Estimated by a model fitted to DFT

1. cubic Pt(111)/cubic MgTe₂(100) junction: estimated r2SCAN+rVV10 (remark: this method failed a lab check: work of separation) work of separation 1.9 J/m²